{"formula": "CeSb3O9", "sg": "C2/m, #12", "xc": "ML-r2SCAN+U shifted to the HSE06 gap", "birefringence at 589 nm": 0.06}
{"formula": "RhIr4CuIn2", "sg": "P4/mmm, #123", "xc": "ML-DFT-r2SCAN", "hydrostatic bulk modulus [GPa]": 233}
{"formula": "La3Mg3PtAg2", "sg": "P3m1", "xc": "ML-DFT-r2SCAN", "lowest plasma frequency [eV]": 2.7}
{"formula": "LiTmO2", "sg": "R-3m", "xc": "ML-DFT-r2SCAN", "vibrational free energy (50 K) [meV/atom]": 58}